These notes report only estimates from a machine-learned model of what the named methods would give, not calculations or measurements. Some random noise has been added.

ML-predicted r2SCAN | an interface holding 1/3 ML of H between Pd(001) and C-ended WC(0001) (tungsten carbide structure) (remark: not checked against measurements) | work of separation (relaxed, with the impurity staying on whichever surface gives the lower energy) | 4.0 J/m2
If you need the relaxed separation energy per unit area for an interface holding an amount of H equivalent to 0.44 ML between CuAu(101) and 4H-type SiC(11-20) (remark: not checked against measurements), ML-predicted r2SCAN gives 0.9 J/m².
The ML-predicted r2SCAN data give the work of separation (relaxed separated slabs minus the joined interface, per unit area, with the impurity on its preferred side) for Ag(111) on C-ended tungsten carbide-type WC(0001) with N at 0.43 monolayer coverage where the two meet (remark: not checked against measurements) as 1.11 J/m2.
Within the ML-predicted r2SCAN approximation, the work of separation for the Ag(111)/W5Si3-type Mo5Si3(101) interface with 5.8e14 Mg atoms per square centimetre (remark: not checked against measurements) takes the value 1.8 J/m2.
Going by ML-predicted r2SCAN, the separation energy per unit area (after relaxation, impurity kept on the side that minimizes the energy) for the Ba(110)/Ta2Si(112) (CuAl2 structure) junction incorporating 3.4e14 O atoms per square centimetre (remark: not checked against measurements) should be 1.7 J/m².
Result for a layer of Au(111) on a substrate of TaSi2(11-21) (C40 structure) with 0.81 ML of C sandwiched between them (remark: not checked against measurements), ML-predicted r2SCAN level, relaxed separation work: about 0.58 J/m2.
The ML-predicted r2SCAN data give the relaxed work of separation (impurity left on the energetically preferred surface) for TiC(001) (rock salt structure) coated with Ag(001), with 1.1e15 atoms/cm² of Cr at the boundary (remark: not checked against measurements) as about 2.2 J/m².
Property: relaxed separation energy per unit area; system: Mo(110)/Mo-ended cubic perovskite-type SrMoO3(001) with S at a dose of 1.3e15 cm^-2 between film and substrate (remark: this method has passed no lab check, and failed one on pairs that react); ML-predicted r2SCAN+rVV10 value: 1.4 J/m².
For the TiN(001)/C-ended ζ-Fe2N-type W2C(110) interface after the addition of N impurities at 5.0e14 cm⁻² (remark: not checked against measurements), ML-predicted r2SCAN gives the relaxed work of separation (impurity left on the energetically preferred surface) as about 0.9 J/m².
Our ML-predicted r2SCAN estimate of the relaxed film-substrate work of separation for TiN(001) deposited over 8.6 Zr atoms per square nanometre on CrB-type VB(111) (remark: not checked against measurements) is about 1.9 J/m².
The short answer is that the ML-predicted r2SCAN relaxed work of separation (impurity left on the energetically preferred surface) for the Pd(111)-on-Ti-ended aluminium diboride-type TiB2(0001) interface carrying an amount of P equivalent to 0.78 ML (remark: not checked against measurements) is about 2.5 J/m2.
According to ML-predicted r2SCAN+rVV10, the work of separation after relaxation for CuAu(101) deposited over an amount of B equivalent to 2/3 ML on rock salt-type LiF(001) (remark: this method failed a lab check: a work of adhesion's change between two substrates) equals 0.45 J/m2.
The predicted work of adhesion (energy per area to part the interface into relaxed surfaces, leaving the impurity where the energy is lower) for a film of Al(111) on B-ended TaB2(0001) (aluminium diboride structure) with 1.7 atoms/nm² of C at the interface (remark: this method has passed no lab check, and failed one on pairs that react), using ML-predicted r2SCAN+rVV10, is 2.47 J/m².
As for a film of Ta(110) on TiO2-ended SrTiO3(001) (cubic perovskite structure) with an amount of B equivalent to 0.30 ML at the interface (remark: this method failed a lab check: a work of adhesion's change between two substrates), the work of separation (relaxed, with the impurity staying on whichever surface gives the lower energy) with ML-predicted r2SCAN+rVV10 comes out at 2.7 J/m².
When Ni(111) on rutile-type IrO2(110) with 5.0 C atoms per square nanometre trapped beneath the film (remark: this method has passed no lab check, and failed one on pairs that react) is treated with ML-predicted r2SCAN+rVV10, the relaxed film-substrate work of separation is 2.7 J/m².
With ML-predicted r2SCAN+rVV10, the work of separation after relaxation for SrHfO3(001) (orthorhombic perovskite structure) coated with Pt(001), with Mn at an areal density of 7.4 nm^-2 at the boundary (remark: this method failed a lab check: a work of adhesion's change between two substrates) is 1.8 J/m2.
